A fitted model's guesses (not simulated directly):

ML-r2SCAN+rVV10 gives GaK₃P₂ (space group P1̄) a distance to the next valence band of 0.034 eV.